Task: estimate the ML-r2SCAN on a learned potential's paths result for Li migration by the interstitial mechanism in LiNi7Mo8O32 [P2] (charge: 1, path: the easiest).
Answer: diffusion barrier 0.56 eV

Q: What does ML-r2SCAN on a learned potential's paths give for P migration by the interstitial mechanism in TbZr4P4 [P42/nmc] (path: the easiest)?
A: The diffusion barrier is 1.31 eV.

Q: What does ML-r2SCAN+rVV10 on a learned potential's paths give for Te vacancy (V_Te) diffusion in monoclinic InNaTeS [Cc] (ion charge: 2, path: the easiest)?
A: The diffusion barrier is 0.65 eV.

Task: estimate the ML-r2SCAN on a learned potential's paths result for C migration by the vacancy mechanism in Ti2AlC [P63/mmc] (path: the easiest).
Answer: diffusion barrier 3.59 eV

Q: What does ML-HSE06 on a learned potential's paths give for Ho migration by the interstitial mechanism in Ho2WO6 [P212121] (charge: 3, path: the easiest)?
A: The diffusion barrier is 0.79 eV.

Task: estimate the ML-r2SCAN on a learned potential's paths result for Sr vacancy (V_Sr) diffusion in orthorhombic strontium molybdenum nitride (Sr3MoN4) [Pmn21] (ion charge: 2, path: the easiest).
Answer: diffusion barrier 1.03 eV

Task: estimate the ML-HSE06 on a learned potential's paths result for diffusion of interstitial Ti in tetragonal TiSi2N4 [I-42d] (ion charge: 3, path: the easiest).
Answer: diffusion barrier 1.66 eV

Task: estimate the ML-r2SCAN on a learned potential's paths result for diffusion of interstitial Te in monoclinic lead holmium telluride (PbHo2Te4) [P2/m] (path: the easiest).
Answer: diffusion barrier 0.47 eV

Task: estimate the ML-r2SCAN on a learned potential's paths result for vanadium vacancy (Vac_V) diffusion in tetragonal V-Bi compound V5Bi4 [I4/m] (path: the easiest).
Answer: diffusion barrier 1.69 eV

Q: What does ML-r2SCAN on a learned potential's paths give for S vacancy (V_S) diffusion in orthorhombic scandium sulfide (Sc2S3) [Fddd] (ion charge: -2, path: the easiest)?
A: The diffusion barrier is 1.68 eV.

Task: estimate the ML-r2SCAN on a learned potential's paths result for Y vacancy (V_Y) diffusion in orthorhombic yttrium oxide (Y2O3) [Fmmm] (ion charge: 3, path: the easiest).
Answer: diffusion barrier 2.16 eV

Task: estimate the ML-HSE06 on a learned potential's paths result for diffusion of interstitial Se in monoclinic Ca4Se3S [P2/c] (ion charge: 1, path: the easiest).
Answer: diffusion barrier 0.32 eV

Task: estimate the ML-r2SCAN on a learned potential's paths result for S vacancy (V_S) diffusion in monoclinic barium chromium niobium sulfide (Ba2CrNbS6) [C2/m] (ion charge: -2, path: the easiest).
Answer: diffusion barrier 0.72 eV

Task: estimate the ML-r2SCAN on a learned potential's paths result for diffusion of interstitial Nb in orthorhombic Ti-Nb compound TiNb3 [Immm] (path: the easiest).
Answer: diffusion barrier 0.09 eV

Task: estimate the ML-HSE06 on a learned potential's paths result for diffusion of interstitial Ca in orthorhombic barium calcium tungsten nitride (Ba2CaWN4) [Fddd] (ion charge: 2, path: the easiest).
Answer: diffusion barrier 0.74 eV

Q: What does ML-r2SCAN on a learned potential's paths give for Zn vacancy (V_Zn) diffusion in orthorhombic barium zinc oxide (BaZnO2) [Pnma] (ion charge: 2, path: the easiest)?
A: The diffusion barrier is 1.74 eV.